According to ML-DFT (r2SCAN), osmium dissolved at low concentration in Cr (space group Im-3m) has an enthalpy of solution from the pure element of 0.50 eV.
According to ML-DFT (r2SCAN), tin dissolved at low concentration in W (space group Pm-3n) has an enthalpy of solution from the pure element of 1.64 eV.